# Output of a DFT surrogate for real and hypothetical materials (not first-principles results)

Within ML-r2SCAN+rVV10, ScPt3 (100) on CuGaS2 (101), fit 2 (remark: this method failed a lab check) is found to have a separation work of 2.00 J/m².

Within ML-r2SCAN+rVV10, hexagonal CdSe (10-10) on Ag2S3 (110) (Fdd2) (remark: this method failed a lab check) is found to have a separation work of 0.48 J/m².

Within ML-r2SCAN+rVV10, K (110) on CrO2 (100) (remark: this method failed a lab check) is found to have a separation work of 2.09 J/m².

BiOCl (001) on Cu2SnTe3 (010) was studied in ML-r2SCAN+rVV10 (remark: this method failed a lab check), where its separation work equals 0.20 J/m².

Pm-3m KTaO3(110) on P63mc GaP(11-20) was studied in ML-r2SCAN+rVV10 (remark: this method failed a lab check), where its separation work equals 1.08 J/m².

Within ML-r2SCAN+rVV10, TiRu (111) on ScPO4 (100) (remark: this method failed a lab check) is found to have a separation work of 1.42 J/m².

Within ML-r2SCAN+rVV10, P-421c Pd4Se(001) on P63/mmc BaAgP(10-10) (remark: this method failed a lab check) is found to have a separation work of 2.26 J/m².

Within ML-r2SCAN+rVV10, P63/mmc AgCoO2(10-10) on Fd-3m Si(110), fit 2 (remark: this method failed a lab check) is found to have a separation work of 2.14 J/m².